La(001)–LiF(001) interface by ML-r²SCAN+rVV10 (remark: this method failed a lab check) → ideal work of separation (W_sep) 0.30 J/m²
Pa4AlGa3O16 (Cc) by ML-r²SCAN, quasi-harmonic to first order → αV/3 at 300 K (r2SCAN) 6.0 ×10⁻⁶ K⁻¹
C6H16B10 (P-1, triclinic) by ML-HSE06 hybrid DFT → predicted E_gap 5.52 eV
Mg6GeO8 (Fm-3m, cubic), oxygen-site vacancy by ML-r²SCAN with HSE06 band edges (remark: further charges may be stable) → trap level Et − Ev (+/0) 3.39 eV